Surrogate-model predictions

When the ScAl₃(110) [Pm3̄m]/BaAg₅(0001) [P6/mmm] interface is calculated with estimated r²SCAN+rVV10, the work of separation is 1.97 J m-2.
We ran estimated r²SCAN+rVV10 on a RuAl(110) coating on MoSi-terminated Mo₃Si(001) (remark: this method has passed no lab check, and failed one on pairs that react) and found that its work of separation is 4.37 J m-2.
When the Sr₃As₄(110) [Fdd2]/KAuO₂(010) [Pmmm] interface is calculated with estimated r²SCAN+rVV10, the work of separation is 0.52 J m-2.
When the Rh(110) [Fm3̄m]/SrZrO₃(010) [Pnma] interface is calculated with estimated r²SCAN+rVV10 (remark: this method failed a lab check: work of separation), the work of separation is 1.75 J m-2.
When P212121 KAs(010) on I4/mmm Bi2O2Se(101) is calculated with estimated r²SCAN+rVV10, the work of separation is 0.52 J m-2.
We ran estimated r²SCAN+rVV10 on the W(100) [Im3̄m]/CaBr₂(100) [Pnnm] interface (remark: this method failed a lab check: work of separation) and found that its work of separation is 0.83 J m-2.
We ran estimated r²SCAN+rVV10 on the Ni₂Ge(001) [Pnma]/SrTiO₃(100) [Pm3̄m] interface (remark: this method failed a lab check: work of separation) and found that its work of separation is 1.77 J m-2.
We ran estimated r²SCAN+rVV10 on the ZrO₂(110) [Pca2₁]/KI(110) [Fm3̄m] interface and found that its work of separation is 0.68 J m-2.
When the TaN(100) [Fm3̄m]/Nb₆C₅(021) [C2/m] interface is calculated with estimated r²SCAN+rVV10, the work of separation is 2.75 J m-2.
We ran estimated r²SCAN+rVV10 on the Ru₅Si₃(110) [Pbam]/SrCl₂(110) [Fm3̄m] interface (remark: this method failed a lab check: work of separation) and found that its work of separation is 0.75 J m-2.
We ran estimated r²SCAN+rVV10 on the GdSb(100) [Fm3̄m]/LaBr₃(112̄0) [P6₃/m] interface (remark: this method failed a lab check: work of separation) and found that its work of separation is 0.54 J m-2.
When the Pt₂Si₃(0001) [P6₃/mmc]/SrTiO₃(100) [Pm3̄m] interface is calculated with estimated r²SCAN+rVV10 (remark: this method failed a lab check: work of separation), the work of separation is 1.42 J m-2.
We ran estimated r²SCAN+rVV10 on Pnma PdGe(101) on Im-3m W(110) and found that its work of separation is 3.82 J m-2.
We ran estimated r²SCAN+rVV10 on the RbLaSe₂(101̄4) [R3̄m]/Rb₂HgO₂(001) [I4/mmm] interface and found that its work of separation is 0.2 J m-2.
When I4/mmm TaNi2(001) on Immm V3B4(001) is calculated with estimated r²SCAN+rVV10, the work of separation is 4.99 J m-2.
When the YRh₂(100) [Fd3̄m]/PrSF(001) [P4/nmm] interface is calculated with estimated r²SCAN+rVV10 (remark: this method failed a lab check: work of separation), the work of separation is 1.76 J m-2.
When the W(111) [Im3̄m]/TaN(101̄1) [P6̄m2] interface is calculated with estimated r²SCAN+rVV10, the work of separation is 5.38 J m-2.
When the AgGaTe₂(110) [I4̄2d]/BaTiO₃(210) [P4mm] interface is calculated with estimated r²SCAN+rVV10, the work of separation is 0.84 J m-2.
When the Na(110) [Im3̄m]/LuPd(111) [Pm3̄m] interface is calculated with estimated r²SCAN+rVV10, the work of separation is 1.15 J m-2.
We ran estimated r²SCAN+rVV10 on the MnIr(101) [P4/mmm]/NbPd₃(001) [I4/mmm] interface and found that its work of separation is 4.52 J m-2.
When the Nb(110) [Im3̄m]/Sb₂Se₃(101) [Pnma] interface is calculated with estimated r²SCAN+rVV10 (remark: this method failed a lab check: work of separation), the work of separation is 2.93 J m-2.
We ran estimated r²SCAN+rVV10 on the NiF₂(100) [P4₂/mnm]/Bi₄Te₃(101̄4) [R3̄m] interface and found that its work of separation is 0.36 J m-2.
We ran estimated r²SCAN+rVV10 on the CaTi₂O₄(010) [Cmcm]/B₆P(0001) [R3̄m] interface (remark: this method failed a lab check: work of separation) and found that its work of separation is 3.54 J m-2.
When the Lu₂WO₆(001) [P2/c]/CdZnTe₂(112) [P4̄m2] [zincblende (110)] interface is calculated with estimated r²SCAN+rVV10, the work of separation is 0.54 J m-2.